Surrogate-model predictions

| crystal | space group | case | method | remark | result |
|---|---|---|---|---|---|
| sapphire (Al2O3) | - | complex formed by a Ca-for-Al substitution and a Br-for-O substitution | ML-HSE06 | shallow levels aren't counted | (3+/2+) triple donor level below the conduction band 7.8 eV |
| monoclinic ZrO2 | P21/c | interstitial F next to interstitial Li | ML-estimated HSE06 | - | binding energy E_b for neutral pair from neutral constituents (> 0 is attractive) 4.41 eV |
| m-HfO2 | - | complex formed by a Mn-for-Hf substitution and an As-for-Hf substitution | surrogate HSE06 | shallow levels aren't counted | (3+/2+) triple donor level above the valence band 0.37 eV |
| β-Ga2O3 | C2/m | Li on Ga's site next to Ta on Ga's site | ML-predicted HSE06 | shallow levels aren't counted | (2+/1+) double donor level above the valence band 0.58 eV |
| 4H-SiC | P63mc | B on Si's site next to Sn on C's site | estimated HSE06 | - | binding energy E_b for neutral pair from neutral constituents (> 0 is attractive) 2.58 eV |